Learned estimates of DFT results for materials that may not exist:

- Ta-Al compound Ta3Al5 in P4/mmm, tetragonal: ML-r2SCAN meta-GGA wavelength at the reflectance minimum 459 nm
- La-Pd-Zn compound LaPdZn4 in P-6m2, hexagonal: ML-r2SCAN meta-GGA wavelength at the reflectance minimum 507 nm
- BaAg5PbP2 in P4/mmm: ML-r2SCAN meta-GGA wavelength at the reflectance minimum 546 nm
- LiSCuBi2 in P2_1/m, monoclinic: ML-r2SCAN+rVV10 wavelength at the reflectance minimum 505 nm
- YPtCuGe2 in I-4m2: ML-r2SCAN meta-GGA wavelength at the reflectance minimum 578 nm
- Sc-Ni-Zn compound Sc2Ni3Zn in P6_3/mmc, hexagonal: ML-r2SCAN meta-GGA wavelength at the reflectance minimum 515 nm
- VWFeCo in Cm: ML-r2SCAN meta-GGA wavelength at the reflectance minimum 504 nm
- La2Ir4BiC3 (lanthanum iridium bismuth carbide) in P-4m2, tetragonal: ML-r2SCAN meta-GGA wavelength at the reflectance minimum 514 nm
- Ti-Pd-Zn compound Ti2PdZn16 in R3m, rhombohedral: ML-r2SCAN meta-GGA wavelength at the reflectance minimum 512 nm
- Be2SbTePt6Se8 in Imma: ML-r2SCAN+rVV10 wavelength at the reflectance minimum 533 nm
- La6Ge2PSe3 in C2/m: ML-r2SCAN+rVV10 wavelength at the reflectance minimum 598 nm
- Ba8Sr3Mg9Pt5Au3 in I4mm, tetragonal: ML-r2SCAN meta-GGA wavelength at the reflectance minimum 430 nm
- Ba-Pd compound BaPd in Pnma, orthorhombic: ML-r2SCAN meta-GGA wavelength at the reflectance minimum 501 nm
- La-Ag-Ga compound La2Ag3Ga5 in Ibam, orthorhombic: ML-r2SCAN meta-GGA wavelength at the reflectance minimum 505 nm
- EuPtGa in P213: ML-r2SCAN meta-GGA wavelength at the reflectance minimum 593 nm
- Ba4IrRhAu2 in P-42m: ML-r2SCAN meta-GGA wavelength at the reflectance minimum 475 nm
- LaW4B4 (lanthanum tungsten boride) in P4_2/n, tetragonal: ML-r2SCAN meta-GGA wavelength at the reflectance minimum 514 nm
- La4SbTeAs2 in Imma, orthorhombic: ML-r2SCAN+rVV10 wavelength at the reflectance minimum 534 nm
- Ca-Hf-Re-Ga compound CaHfRe2Ga in I-4m2, tetragonal: ML-r2SCAN meta-GGA wavelength at the reflectance minimum 528 nm
- Au4In3Sb3 (gold indium antimonide) in P3m1, trigonal: ML-r2SCAN meta-GGA wavelength at the reflectance minimum 577 nm
- BaFe10Cu2N12 (barium iron copper nitride) in P-4m2, tetragonal: ML-r2SCAN meta-GGA wavelength at the reflectance minimum 513 nm
- Ba2Bi3CuSb4 (barium bismuth copper antimonide) in Pba2, orthorhombic: ML-r2SCAN meta-GGA wavelength at the reflectance minimum 538 nm
- Sc-Ru-Pt-Sn compound ScRuPtSn in F-43m, cubic: ML-r2SCAN meta-GGA wavelength at the reflectance minimum 499 nm
- Y2GeP in Cmcm, orthorhombic: ML-r2SCAN meta-GGA wavelength at the reflectance minimum 608 nm
- MoRe4Ge4 (molybdenum rhenium germanide) in I4/m, tetragonal: ML-r2SCAN meta-GGA wavelength at the reflectance minimum 510 nm
- Hf2Ti6Al7Cu2Ni2Mo in C2: ML-r2SCAN meta-GGA wavelength at the reflectance minimum 460 nm
- Yb4LiO7 in C2/m: ML-r2SCAN meta-GGA wavelength at the reflectance minimum 598 nm
- Zr2Pd2SiAgZn2 in P-4m2, tetragonal: ML-r2SCAN meta-GGA wavelength at the reflectance minimum 489 nm
- Nb-Mg-Ru compound Nb5MgRu6 in I4/m, tetragonal: ML-r2SCAN meta-GGA wavelength at the reflectance minimum 591 nm
- La4Ni3As8 in I-42m: ML-r2SCAN+rVV10 wavelength at the reflectance minimum 480 nm
- Sc3Nb4Zn6Ru15W2 in P4/mbm: ML-r2SCAN meta-GGA wavelength at the reflectance minimum 547 nm
- Yb2ZnIr8 in R-3m: ML-r2SCAN meta-GGA wavelength at the reflectance minimum 549 nm